Machine-learning estimates for possibly hypothetical materials.

compound, theory, remark, valence band offset of BaTiO₃ with respect to Ba₀.₅Pb₀.₅Hf₀.₂₅Ti₀.₇₅O₃ [eV]
BaTiO3/Ba0.5Pb0.5Hf0.25Ti0.75O3 on K0.5Ag0.5NbO3(001), an ML model of a dielectric-dependent hybrid+SOC, this method failed a lab check, -0.39